Machine-learning estimates, not calculations

ML-estimated DFT-HSE06 predicts that a vanadium interstitial defect adjacent to a Ni interstitial defect in Si-I has a binding energy (positive if they attract) (Ni_i(0) + vanadium_i(+1) → Ni_i–vanadium_i(+1)) of 0.33 eV.
ML-predicted DFT-HSE06 gives a N–La defect pair (N_i–La_Al) in w-AlN a binding energy (positive if they attract) (La_Al(0) + N_i(-1) → La_Al–N_i(-1)) of 0.48 eV.
ML-predicted DFT-HSE06 predicts that Zr on Ga's site next to interstitial Co in CuAu-I ordered InGaAs2 (P-4m2) (an ordered alloy) has a binding energy (positive if they attract) (between neutral defects) of -0.18 eV.
estimated DFT-HSE06 gives Se on P's site next to interstitial K in zinc-blende InP (F-43m) a binding energy (positive if they attract) (between neutral defects) of -0.37 eV.
ML-estimated DFT-HSE06 predicts that C on Al's site next to Ta on Al's site in alpha-Al2O3 (R-3c) has a binding energy (positive if they attract) (C_Al(-3) + Ta_Al(-1) → C_Al–Ta_Al(-4)) of 3.24 eV.
ML-DFT-HSE06 predicts that a N–vacancy defect pair (N_i–V_C) in cubic diamond (C) has a binding energy (positive if they attract) (between neutral defects) of 6.55 eV.
ML-estimated DFT-HSE06 gives an O–K defect pair (O_Hf–K_Hf) in HfO2 (hafnium oxide) (Pca21) a binding energy (positive if they attract) (between neutral defects) of 2.44 eV.
ML-estimated DFT-HSE06 predicts that a vanadium interstitial defect adjacent to a Sc-for-Zr substitution in monoclinic ZrO2 has a binding energy (positive if they attract) (Sc_Zr(-1) + vanadium_i(+1) → Sc_Zr–vanadium_i(0)) of 0.51 eV.
ML-DFT-HSE06 gives a vanadium interstitial defect adjacent to a Ta-for-Si substitution in sinoite (Si2N2O) a binding energy (positive if they attract) (Ta_Si(+1) + vanadium_i(+3) → Ta_Si–vanadium_i(+4)) of -1.52 eV.
estimated DFT-HSE06 gives a S–As defect pair (S_Si–As_Si) in 4H-SiC (P63mc) a binding energy (positive if they attract) (As_Si(+1) + S_Si(+1) → As_Si–S_Si(+2)) of -0.28 eV.
ML-predicted DFT-HSE06 gives a Zr–Cd defect pair (Zr_Ga–Cd_Ga) in β-Ga2O3 (C2/m) a binding energy (positive if they attract) (Cd_Ga(-1) + Zr_Ga(+1) → Cd_Ga–Zr_Ga(0)) of 0.54 eV.
ML-DFT-HSE06 gives a vacancy–Ti defect pair (V_In–Ti_Zn) in InGaZnO4 (indium gallium zinc oxide) (P2/m) (alloy with ordered site occupancy) a binding energy (positive if they attract) (Ti_Zn(+2) + v_In(-3) → Ti_Zn–v_In(-1)) of 2.09 eV.
ML-predicted DFT-HSE06 gives a vacancy–Mo defect pair (V_Ga–Mo_Ga) in zinc-blende GaAs a binding energy (positive if they attract) (Fermi level at the valence band's top) of 0.51 eV.
ML-DFT-HSE06 gives a Cu–Al defect pair (Cu_i–Al_Ti) in tetragonal SrTiO3 a binding energy (positive if they attract) (between neutral defects) of 3.23 eV.
ML-DFT-HSE06 predicts that an O–Cu defect pair (O_i–Cu_i) in α-quartz SiO2 (P3221) has a binding energy (positive if they attract) (Cu_i(+1) + O_i(0) → Cu_i–O_i(+1)) of 1.15 eV.
ML-predicted DFT-HSE06 gives a Ta–Hf defect pair (Ta_Ga–Hf_Ga) in wurtzite GaN a binding energy (positive if they attract) (Hf_Ga(+1) + Ta_Ga(0) → Hf_Ga–Ta_Ga(+1)) of 0.39 eV.
ML-predicted DFT-HSE06 gives Sc on B's site next to interstitial Fe in h-BN (P63/mmc) a binding energy (positive if they attract) (Sc_B(-1) + Fe_i(-1) → Sc_B–Fe_i(-2)) of 1.49 eV.
ML-DFT-HSE06 predicts that an O–I defect pair (O_Hf–I_O) in HfSiO4 (I41/amd) has a binding energy (positive if they attract) (between neutral defects) of 5.65 eV.
surrogate DFT-HSE06 predicts that I on O's site next to Ti on In's site in bixbyite In2O3 (Ia-3) has a binding energy (positive if they attract) (between neutral defects) of -0.16 eV.
estimated DFT-HSE06 gives Te on O's site next to interstitial C in hexagonal La2O3 (P-3m1) a binding energy (positive if they attract) (Te_O(0) + C_i(0) → Te_O–C_i(0)) of 0.75 eV.
ML-DFT-HSE06 gives a Se–C defect pair (Se_As–C_Al) in B3 AlAs a binding energy (positive if they attract) (Fermi level at the valence band's top) of -0.48 eV.